Crystal & Space group & Functional & Modulus of rigidity [GPa] \\
\hline
tetragonal Ca7NiRu8F48 & P4mm, No. 99 & ML-r2SCAN & 17.8 \\